Properties predicted by machine learning for real and hypothetical materials (not simulated directly)

ML-r2SCAN+rVV10 predicts that Al8As7N (No. 216) has a formation enthalpy of -0.57 eV per atom. ML-r2SCAN gives the aluminum titanium nitride AlTiN (No. 160) a formation enthalpy of -1.25 eV per atom. ML-r2SCAN gives CuSbSe2 (Pm) a formation enthalpy of -0.20 eV per atom. ML-r2SCAN+rVV10 gives Rb2Sn2S3 (P21/c) a formation enthalpy of -0.94 eV per atom.